Machine-learning estimates, not calculations

film of Na(100) on Sm2O2Se(01-11) by ML-r2SCAN+rVV10 (remark: this method failed a lab check: work of separation) => work of separation 0.64 J/m2
film of Pt3Si(11-1) on Co2MnGa(100) by ML-r2SCAN+rVV10 => work of separation 4.27 J/m2